Y5Hf6ZnIn2Cu4 [P4/mmm]; ML-r²SCAN; bulk modulus: 87 GPa
WTe2SO12 [P21212]; ML-r2SCAN0; electronic permittivity: 3.46
tetragonal C₄N₅Ti [I4/m, #87], neutral N vacancy, N-rich chemical potentials; ML-r²SCAN; formation energy: 1.54 eV
monoclinic C₂F₅LaN₄Pb₃ [Cm, #8], F vacancy migration, ion charge: -1, path: the easiest; ML-HSE06 on a learned potential's paths; migration barrier: 0.39 eV